Machine-learning estimates, not calculations

body-centered cubic Nb(110) covered by hexagonal TiB₂(10-12) | ML-r2SCAN+rVV10 | ideal work of separation: 5.1 J m⁻²
orthorhombic Sb₂Se₃(100) covered by orthorhombic FeAl₃Si₂(001) | ML-r2SCAN+rVV10 (remark: this method failed a lab check: work of separation) | ideal work of separation: 1.5 J m⁻²
B2 ThTe(111) covered by cubic YIr₂(111) | ML-r2SCAN+rVV10 | ideal work of separation: 4.6 J m⁻²
C2/m CuNbO3(110) on F-43m InSb(110) | ML-r2SCAN+rVV10 | ideal work of separation: 0.7 J m⁻²
cubic PbF₂(111) covered by rhombohedral InSe(0001) | ML-r2SCAN+rVV10 | ideal work of separation: 0.3 J m⁻²
pyrite-type PtAs₂(100) covered by tetragonal InGaAs₂(100) [zincblende (110)] | ML-r2SCAN+rVV10 | ideal work of separation: 1.3 J m⁻²
cubic GaAs(110) covered by tetragonal V₃B₂(201) | ML-r2SCAN+rVV10 (remark: this method failed a lab check: work of separation) | ideal work of separation: 2.3 J m⁻²
face-centered cubic Au(111) covered by MgCu2-type NdPt₂(100) | ML-r2SCAN+rVV10 | ideal work of separation: 2.6 J m⁻²